Estimates, from a fitted model

Columns: ML-estimated thermal conductivity [W/(cm K)]; ML-estimated enthalpy of formation [eV/atom]; ML-estimated volume per atom [Å³]
Re₃Sn₇ (Cmcm, No. 63) 0.120 0.04 20.8
NaO₂Sm (I4₁/amd, No. 141) 0.0402 -3.0 14.66
VCoAs 0.058 -0.46 12.86
CaTe6O13 0.0143 -1.4 15.17
Rb3AgTe2 0.0084 -1.0 44.3
Ba₄Gd₃Fe₆I₉O₁₃ 0.0144 -2.2 22.7
Cs₃V₅O₁₄ 0.0154 -2.4 17.51
RbTeO2F (P21/m) 0.0096 -1.8 19.48
K₀.₄Na₀.₆NbO₃ 0.0257 -2.7 12.63
Sr3Cu3Sb4 (I-43d) 0.0215 -0.70 25.9
Na₂GePbO₄ (Pc, No. 7) 0.0172 -1.8 15.16
Zr1.12Ir0.931Pt0.049Sb0.9 0.070 -1.0 20.3
NaIn5Se8 0.0143 -0.72 27.7
Ba3Ga2Si3O12 0.0277 -3.1 14.20
YbCeAl2Ni3 0.111 -0.56 17.34
Y₃Al₄.₃₁Fe₀.₆₉O₁₂ 0.058 -3.5 10.71